Surrogate-model predictions

monoclinic hafnium(IV) oxide (space group P2_1/c), Mo atom occupying a Hf lattice site paired with a Cr interstitial (Mo_Hf–Cr_i) / ML-estimated HSE / pair binding energy for (Mo_Hf–Cr_i)^{•••••} formed from Mo_Hf^{••} + Cr_i^{•••} (positive means attraction) -1.19 eV